Estimated by a model fitted to DFT

Task: estimate the ML-r2SCAN+rVV10 result for Fd3̄m Bi₂Ru₂O₇ (111)/Cmcm CaPtO₃ (010) (remark: this method failed a lab check: work of separation).
Answer: work of interfacial separation 2.15 J/m2

Q: What does ML-r2SCAN+rVV10 give for I4₁md NbP (001)/Pm3̄m Po (100)?
A: The work of interfacial separation is 2.77 J/m2.

Task: estimate the ML-r2SCAN+rVV10 result for Pm3̄m Ti₃AlC (100)/Cmcm Hf₃AlN (021).
Answer: work of interfacial separation 3.86 J/m2

Q: What does ML-r2SCAN+rVV10 give for Fm-3m Ag(100) on I-42d CuBS2(110) (remark: this method failed a lab check: work of separation)?
A: The work of interfacial separation is 0.76 J/m2.

Task: estimate the ML-r2SCAN+rVV10 result for Fd3̄m LiGa (111)/Pm3̄m Sc₃InN (111).
Answer: work of interfacial separation 1.63 J/m2

Task: estimate the ML-r2SCAN+rVV10 result for Pnma SrSnO₃ (001)/F4̄3m NbFeSb (110).
Answer: work of interfacial separation 2.53 J/m2

Q: What does ML-r2SCAN+rVV10 give for Fm3̄m ScSb (100)/P4/nmm ThOS (001) (remark: this method failed a lab check: work of separation)?
A: The work of interfacial separation is 1.14 J/m2.

Q: What does ML-r2SCAN+rVV10 give for I4/mmm WSi2(101) on P4mm BaTiO3(110) (remark: this method failed a lab check: work of separation)?
A: The work of interfacial separation is 1.61 J/m2.

Q: What does ML-r2SCAN+rVV10 give for P3̄1m Ta₂N (0001)/P6̄2m TaN (101̄0)?
A: The work of interfacial separation is 6.21 J/m2.

Task: estimate the ML-r2SCAN+rVV10 result for Fm3̄m ScS (100)/Fm3̄m LiH (100) (remark: this method failed a lab check: work of separation).
Answer: work of interfacial separation 0.28 J/m2

Q: What does ML-r2SCAN+rVV10 give for Cmcm TaB(010) on Fd-3m Bi2Ru2O7(100)?
A: The work of interfacial separation is 4.79 J/m2.

Task: estimate the ML-r2SCAN+rVV10 result for Fddd TiGe₂ (111)/P4/nmm ThOS (001) (remark: this method failed a lab check: work of separation).
Answer: work of interfacial separation 0.45 J/m2

Q: What does ML-r2SCAN+rVV10 give for I4/mmm Gd₂BiO₂ (101)/P6₃mc InN (101̄0) (remark: this method failed a lab check: work of separation)?
A: The work of interfacial separation is 1.28 J/m2.

Q: What does ML-r2SCAN+rVV10 give for P6₃/mmc Be (0001)/P3̄m1 HfSe₂ (0001) (remark: this method failed a lab check: work of separation)?
A: The work of interfacial separation is 0.37 J/m2.

Task: estimate the ML-r2SCAN+rVV10 result for C2/c BiO₂ (100)/Pbcn CaNb₂O₆ (100).
Answer: work of interfacial separation 2.11 J/m2

Task: estimate the ML-r2SCAN+rVV10 result for P4/mmm CuAu (101)/P4₂/mnm MgF₂ (100) (remark: this method failed a lab check: work of separation).
Answer: work of interfacial separation 0.6 J/m2

Q: What does ML-r2SCAN+rVV10 give for Cmcm HfSi2(021) on Fm-3m Pd(100)?
A: The work of interfacial separation is 4.35 J/m2.

Task: estimate the ML-r2SCAN+rVV10 result for R3̄ Mo₃Te₄ (101̄1)/F4̄3m BN (100) (remark: this method failed a lab check: work of separation).
Answer: work of interfacial separation 0.73 J/m2

Task: estimate the ML-r2SCAN+rVV10 result for P4/nmm TaMoN(001) on I4/mmm Sr4As2O(101) (remark: this method failed a lab check: work of separation).
Answer: work of interfacial separation 0.86 J/m2

Q: What does ML-r2SCAN+rVV10 give for P6₃/mcm Zr₅Al₃C (101̄0)/Pm3̄m PrMg (100)?
A: The work of interfacial separation is 2.24 J/m2.

Q: What does ML-r2SCAN+rVV10 give for R3̄m MgAl₂Se₄ (0001)/I4̄2d MgGeP₂ (110)?
A: The work of interfacial separation is 0.19 J/m2.

Task: estimate the ML-r2SCAN+rVV10 result for I4₁md TaP (101)/Fm3̄m NbN (100).
Answer: work of interfacial separation 2.44 J/m2

Q: What does ML-r2SCAN+rVV10 give for I-42m Cu2WS4(001) on Fm-3m SrO(100)?
A: The work of interfacial separation is 0.43 J/m2.

Task: estimate the ML-r2SCAN+rVV10 result for I4₁/amd YPO₄ (100)/P4₂/mnm ZnF₂ (110).
Answer: work of interfacial separation 1.31 J/m2

Task: estimate the ML-r2SCAN+rVV10 result for R3̄m Ba₂NF (011̄2)/I4/mmm Rb₂HgO₂ (001).
Answer: work of interfacial separation 0.62 J/m2

Q: What does ML-r2SCAN+rVV10 give for Cmcm TiSi₂ (010)/Pm3̄n Mo₃Ge (100)?
A: The work of interfacial separation is 4.63 J/m2.

Task: estimate the ML-r2SCAN+rVV10 result for Pm3̄m FeRh (110)/Fm3̄m PbF₂ (111) (remark: this method failed a lab check: work of separation).
Answer: work of interfacial separation 1.08 J/m2

Q: What does ML-r2SCAN+rVV10 give for Fm-3m Th(100) on I4/mcm Mo5Si3(110)?
A: The work of interfacial separation is 3.19 J/m2.

Q: What does ML-r2SCAN+rVV10 give for the Os (0001)/TiO2-terminated SrTiO₃ (001) interface (remark: this method failed a lab check: a work of adhesion's change between two substrates)?
A: The work of separation (WoS) is 1.71 J/m2.

Task: estimate the ML-r2SCAN+rVV10 result for I4/mcm Nb₅Si₃ (110)/Pnma Co₂Si (001).
Answer: work of interfacial separation 4.43 J/m2

Task: estimate the ML-r2SCAN+rVV10 result for Pm3̄m Pd₃Sn (100)/Cmcm CaAg (001).
Answer: work of interfacial separation 2.94 J/m2

Task: estimate the ML-r2SCAN+rVV10 result for R-3m Bi(01-12) on P63/mmc Ta4AlC3(0001).
Answer: work of interfacial separation 2.79 J/m2